Machine-learning estimates, not calculations

| formula | space group | case | theory | remark | result |
|---|---|---|---|---|---|
| BN | F4̄3m, cubic | arsenic–carbon defect pair (As_{N}–C_{B}) | surrogate HSE | - | complex binding energy for (As_{N}-C_{B})⁻¹ from As_{N}⁰ + C_{B}⁻¹ (positive means attraction) 1.82 eV |
| Ga2O3 | C2/m | Ta migration by the interstitial mechanism, β-phase, charge +2 | ML-predicted HSE | - | migration barrier 1.43 eV |
| α-Al2O3 | R-3c | Sn on Al's site next to interstitial N | estimated HSE | shallow levels aren't counted | (+2/+1) thermodynamic transition level above the valence band edge 2.3 eV |
| 4H-CSi | P6₃mc, hexagonal | arsenic–titanium defect pair (As_{Si}–Ti_{C}) | estimated HSE | - | complex binding energy for neutral defects (positive means attraction) 1.35 eV |
| alpha-quartz SiO2 | P3221 | Al on Si's site next to Nb on Si's site | surrogate HSE | shallow levels aren't counted | (-1/-2) thermodynamic transition level above the valence band edge 7 eV |
| GaN (gallium nitride) | - | lanthanum–phosphorus defect pair (La_{Ga}–P_{N}) | ML-predicted HSE | shallow levels aren't counted | (+1/0) thermodynamic transition level above the valence band edge 0.65 eV |
| Si | - | lithium–lithium defect pair (Liᵢ–Liᵢ) | ML-predicted HSE | - | complex binding energy for (Liᵢ-Liᵢ)⁺² from Liᵢ⁺¹ + Liᵢ⁺¹ (positive means attraction) -0.39 eV |
| alpha-OSn | P4/nmm, tetragonal | potassium–carbon defect pair (K_{Sn}–Cᵢ) | estimated HSE | - | complex binding energy for E_F at the CBM (positive means attraction) 0.61 eV |